Estimated by a model fitted to DFT

* baddeleyite-type HfO2, (Co_{i} + Si_{Hf}) complex: ML-HSE06 pair binding energy (energy released on pairing) for (Si_{Hf}-Co_{i})⁰ from Si_{Hf}⁰ + Co_{i}⁰ 1.24 eV